Machine-learning estimates, not calculations

sinoite (disilicon dinitride oxide), yttrium-zinc pair (YSi–ZnSi)
functional: estimated DFT-HSE06
binding energy Eb for Y_Si^• + Zn_Si^× ⇌ (Y_Si–Zn_Si)^• (positive if bound): 1.15 eV

α-alumina, iron-nitrogen pair (Fe_i–N_i)
functional: surrogate DFT-HSE06
remark: shallow levels aren't counted
ε(4+/3+) − Ev: 0.8 eV

germanium dioxide in P42/mnm, interstitial boron diffusion, rutile, q=+3
functional: estimated DFT-HSE06
migration barrier: 0.99 eV

monoclinic HfO2 in P21/c, interstitial Cr next to interstitial Li
functional: ML-estimated DFT-HSE06
binding energy Eb for Fermi level at the conduction band minimum (positive if bound): 0.28 eV

scandium oxide in Ia-3, interstitial copper diffusion, bixbyite, q=+1
functional: ML-predicted DFT-r2SCAN
migration barrier: 0.72 eV

titanium dioxide in P42/mnm, interstitial fluorine diffusion, rutile, q=-1
functional: ML-DFT-r2SCAN
migration barrier: 0.6 eV

diamond cubic Si in Fd-3m, Au on Si's site next to Pd on Si's site
functional: ML-DFT-HSE06
binding energy Eb for Fermi level in the middle of the gap (positive if bound): 1.51 eV

gallium nitride, carbon-copper pair (CN–CuGa)
functional: estimated DFT-HSE06
remark: shallow levels aren't counted
Ec − ε(2−/3−): 0.12 eV

α-quartz SiO2 in P3221, I on O's site next to S on O's site
functional: ML-estimated DFT-HSE06
remark: shallow levels aren't counted
Ec − ε(3+/2+): 7.5 eV

lithium tantalate in R3c, interstitial ruthenium diffusion, rhombohedral, q=+1
functional: estimated DFT-r2SCAN
migration barrier: 1.83 eV

ceria (CeO2) in Fm-3m, Fe on Ce's site next to Mg on Ce's site
functional: ML-predicted DFT-HSE06
binding energy Eb for Fe_Ce^× + Mg_Ce′′ ⇌ (Fe_Ce–Mg_Ce)′′ (positive if bound): 0.41 eV

zinc-blende boron arsenide, gallium-nitrogen pair (Ga_As–N_i)
functional: ML-DFT-HSE06
binding energy Eb for neutral pair from neutral constituents (positive if bound): 1.38 eV

beta-gallium oxide, indium-molybdenum pair (InGa–MoGa)
functional: ML-predicted DFT-HSE06
remark: shallow levels aren't counted
ε(1+/0) − Ev: 3.14 eV

aluminum nitride, lutetium-vacancy pair (LuAl–VAl)
functional: estimated DFT-HSE06
remark: shallow levels aren't counted
ε(1−/2−) − Ev: 2.34 eV

magnesium oxide, cobalt-nitrogen pair (Co_i–N_i)
functional: surrogate DFT-HSE06
remark: shallow levels aren't counted
ε(1−/2−) − Ev: 6.37 eV

4H-silicon carbide in P63mc, complex of germanium at the silicon position and vanadium at the carbon position
functional: estimated DFT-HSE06
remark: shallow levels aren't counted
ε(2+/1+) − Ev: 0.3 eV

cuprite cuprous oxide, germanium-tantalum pair (GeCu–TaCu)
functional: ML-estimated DFT-HSE06
binding energy Eb for Fermi level at the conduction band minimum (positive if bound): 0.49 eV

CoSi2 in Fm-3m, Cr migration by the vacancy mechanism, fluorite-type, on Co's site, paired with a vacancy of Co
functional: ML-estimated DFT-r2SCAN
migration barrier: 2.58 eV

beta-Si3N4 in P63/m, Hf on Si's site next to Zn on Si's site
functional: surrogate DFT-HSE06
remark: shallow levels aren't counted
ε(0/1−) − Ev: 0.81 eV

diamond-cubic Ge in Fd-3m, S on Ge's site next to Se on Ge's site
functional: ML-DFT-HSE06
binding energy Eb for S_Ge^× + Se_Ge^•• + 2 e⁻ ⇌ (S_Ge–Se_Ge)^× (positive if bound): 1.87 eV

m-zirconia, cobalt-fluorine pair (Co_i–F_i)
functional: ML-predicted DFT-HSE06
binding energy Eb for Fermi level at the conduction band minimum (positive if bound): 0.21 eV

zinc-blende GeSi, magnesium-chromium pair (Mg_Si–Cr_i), long-range-ordered alloy
functional: ML-estimated DFT-HSE06
binding energy Eb for Mg_Si′ + Cr_i^• ⇌ (Mg_Si–Cr_i)^× (positive if bound): 1.48 eV

bixbyite indium oxide in Ia-3, titanium-chlorine pair (Ti_In–Cl_i)
functional: ML-DFT-HSE06
binding energy Eb for Ti_In^• + Cl_i^• ⇌ (Ti_In–Cl_i)^•• (positive if bound): -0.06 eV

zinc oxide, phosphorus-beryllium pair (P_O–Be_i)
functional: ML-predicted DFT-HSE06
remark: shallow levels aren't counted
ε(3+/2+) − Ev: 0.17 eV

tantalum carbide in Fm-3m, diffusion of tantalum-site silicon via tantalum vacancies, rock-salt
functional: ML-DFT-r2SCAN
migration barrier: 4.55 eV

C in Fd-3m, As on C's site next to interstitial Na
functional: ML-predicted DFT-HSE06
binding energy Eb for Fermi level in the middle of the gap (positive if bound): -1.29 eV

molybdenite (molybdenum disulfide) in P63/mmc, chlorine-tin pair (ClS–SnMo)
functional: surrogate DFT-HSE06
remark: shallow levels aren't counted
ε(0/1−) − Ev: 0.16 eV

cadmium telluride, interstitial manganese diffusion, q=+3
functional: ML-estimated DFT-HSE06
migration barrier: 0.75 eV

HZO in Pc, tantalum-titanium pair (TaHf–TiHf), long-range-ordered alloy
functional: ML-DFT-HSE06
binding energy Eb for Ta_Hf′′′ + Ti_Hf′′ ⇌ (Ta_Hf–Ti_Hf)′′′′′ (positive if bound): -0.62 eV

hexagonal lanthanum oxide, phosphorus-vacancy pair (PLa–VLa)
functional: ML-estimated DFT-HSE06
remark: shallow levels aren't counted
ε(1−/3−) − Ev: 4.1 eV

cubic yttrium oxide in Ia-3, antimony-silicon pair (SbY–SiY)
functional: ML-predicted DFT-HSE06
binding energy Eb for neutral pair from neutral constituents (positive if bound): 1.03 eV

gold, diffusion of gold-site magnesium via gold vacancies
functional: surrogate DFT-r2SCAN
migration barrier: 0.6 eV